Rough figures, taken from calculations and perturbed at random

At the approximate r2SCAN level, interstitial Pt (Ptᵢ) diffusion in rock-salt MgO (space group Fm3̄m) (charge state 0) shows a three-dimensional migration energy of 0.94 eV.

According to approximate HSE06, interstitial F (Fᵢ) diffusion in diamond-cubic C (space group Fd3̄m) (charge state +1) (remark: The program warned of excitonic_instability at the lowest form or on the highest hop, so an electronic state may not be the lowest; At the highest saddle the closed shell isn't the lowest electronic state; If the spin changes on the way, to 2 unpaired electrons, the barrier in HSE06 could be as low as 4.49 eV) has a three-dimensional migration energy of 5.44 eV.

At the approximate HSE06 level, interstitial Li (Liᵢ) diffusion in hexagonal BN (space group P6₃/mmc) (charge state +1) shows an energy barrier for migration within the (0 0 1) plane of 0.47 eV.

At the approximate HSE06 level, interstitial Ta (Taᵢ) diffusion in bixbyite In₂O₃ (space group Ia3̄) (charge state +5) (remark: In r2SCAN a form with the displaced host atom further from the guest, or the host further rearranged, lies up to 1.2 eV below the lowest compact form) shows a three-dimensional migration energy of 1.52 eV.

At the approximate HSE06 level, migration of the Se_{Te}–Vac_{Te} pair in zinc-blende ZnTe (space group F4̄3m) (charge state +2) shows a three-dimensional migration energy of 1.48 eV.

According to approximate r2SCAN, migration of the S_{O}–Vac_{O} pair in corundum Al₂O₃ (space group R3̄c) (charge state 0) (remark: At the highest saddle the closed shell isn't the lowest electronic state) has an energy barrier for migration within the (0 0 1) plane of 5.18 eV.

At the approximate r2SCAN level, interstitial In (Inᵢ) diffusion in zircon-type ZrSiO₄ (space group I4₁/amd) (charge state +1) shows an E_mig along [0 0 1] of 0.23 eV.

At the approximate r2SCAN level, interstitial Sb (Sbᵢ) diffusion in fluorite-type CaF₂ (space group Fm3̄m) (charge state +3) (remark: 4 of the search's elastic bands or relaxations gave no result, which could hide a lower path; r2SCAN's barrier changed by -0.60 eV from the smaller supercell to the larger, so it may not be converged in the cell's size) shows a three-dimensional migration energy of 2.17 eV.

At the approximate r2SCAN level, interstitial C (Cᵢ) diffusion in fcc Ag (space group Fm3̄m) shows a three-dimensional migration energy of 1.11 eV.

At the approximate r2SCAN level, interstitial Cu (Cuᵢ) diffusion in ordered zinc-blende Si₀.₅Ge₀.₅ (space group F4̄3m) (charge state 0, unpaired electrons: 1) (remark: At the lowest form or the saddle a carrier is only weakly bound, and spreads over much of the supercell; The lowest form's or the saddle's largest moves, in the smaller cell and then in HSE06, add up to over 0.8 Å, so HSE06's value is less sure) shows a three-dimensional migration energy of 0.47 eV.

At the approximate HSE06 level, interstitial H (Hᵢ) diffusion in orthorhombic YF₃ (space group Pnma) (charge state +1) shows an energy barrier for migration within the (0 1 0) plane of 0.08 eV.

According to approximate r2SCAN, interstitial Be (Beᵢ) diffusion in 4H-SiC (space group P6₃mc) (charge state +2) has an energy barrier for migration within the (0 0 1) plane of 2.22 eV.

At the approximate r2SCAN level, W migration by the vacancy mechanism in Cu (space group Fm-3m) (fcc, on Cu's site, paired with a vacancy of Cu) shows a three-dimensional migration energy of 0.92 eV.

At the approximate r2SCAN level, interstitial Ti (Tiᵢ) diffusion in bixbyite Sc₂O₃ (space group Ia3̄) (charge state +4) (remark: r2SCAN's barrier changed by -0.44 eV from the smaller supercell to the larger, so it may not be converged in the cell's size; In r2SCAN a form with the displaced host atom further from the guest, or the host further rearranged, lies up to 0.1 eV below the lowest compact form) shows a three-dimensional migration energy of 1.84 eV.

At the approximate r2SCAN level, Ti migration by the interstitial mechanism in AlAs (space group F-43m) (zinc-blende, charge +1, unpaired electrons: 3) shows a three-dimensional migration energy of 1.67 eV.

At the approximate r2SCAN level, S migration by the interstitial mechanism in WSe2 (space group P63/mmc) (bulk 2H, charge 0) shows an energy barrier for migration within the (0 0 1) plane of 0.9 eV.

According to approximate HSE06, Zr migration by the interstitial mechanism in SiO2 (space group P3221) (α-quartz, charge +2, unpaired electrons: 2) has an E_mig along [0 0 1] of 0.08 eV.

According to approximate HSE06, migration of the In_{Zn}–Vac_{Zn} pair in wurtzite ZnO (space group P6₃mc) (charge state -1) has an energy barrier for migration within the (0 0 1) plane of 1.29 eV.

According to approximate r2SCAN, interstitial Pt (Ptᵢ) diffusion in zinc-blende BAs (space group F4̄3m) (charge state 0) has a three-dimensional migration energy of 1.12 eV.

At the approximate HSE06 level, interstitial Mn (Mnᵢ) diffusion in bulk 2H-WS₂ (space group P6₃/mmc) (charge state 0, unpaired electrons: 3) (remark: In r2SCAN, at the highest saddle, 1.0 electrons are in levels that lie above the host's conduction edge or under 0.15 eV below it, so they may be the host's, and the defect may not hold this charge there) shows an energy barrier for migration within the (0 0 1) plane of 0.69 eV.

At the approximate r2SCAN level, interstitial Mn (Mnᵢ) diffusion in polar orthorhombic HfO₂ (space group Pca2₁) (charge state +3, unpaired electrons: 4) (remark: r2SCAN's barrier changed by +0.44 eV from the smaller supercell to the larger, so it may not be converged in the cell's size) shows an E_mig along [0 0 1] of 2.25 eV.

According to approximate r2SCAN, Cl migration by the vacancy mechanism in GeO2 (space group P3121) (α-quartz, on O's site, paired with a vacancy of O, charge +3) (remark: The guest and the vacancy have formal charges of one sign, so they may repel, and be kept together only by the definition) has an E_mig along [0 0 1] of 2.63 eV.

According to approximate r2SCAN, interstitial Sn (Snᵢ) diffusion in bulk 2H-MoS₂ (space group P6₃/mmc) (charge state +2) (remark: r2SCAN's barrier changed by -0.30 eV from the smaller supercell to the larger, so it may not be converged in the cell's size) has an energy barrier for migration within the (0 0 1) plane of 1.21 eV.

According to approximate r2SCAN, Au migration by the interstitial mechanism in GaSb (space group F-43m) (zinc-blende, charge +1) has a three-dimensional migration energy of 0.29 eV.